# Neural-network predictions for known or invented materials

We ran ML-HSE06 on AgC4O2Br2 [P21/c] and found that its ε_inf is 3.44.

We ran ML-r2SCAN+rVV10 on amorphous Al55Hf28Y17 oxide (remark: a learned potential made the glass) and found that its ρ is 5.65 g cm⁻³.

We ran ML-r2SCAN+rVV10 on the TiN(001)–PdCoO2(01−12) interface (remark: this method failed a lab check) and found that its work of interfacial separation per unit area is 2.10 J m-2.

When the In0.6875Ga0.3125As/In0.5Al0.5As heterojunction on AlAs0.1875Sb0.8125(001) is calculated with ML-HSE06 with spin–orbit coupling (remark: this method failed a lab check), the conduction band offset E_c(In0.5Al0.5As) − E_c(In0.6875Ga0.3125As) is 0.62 eV.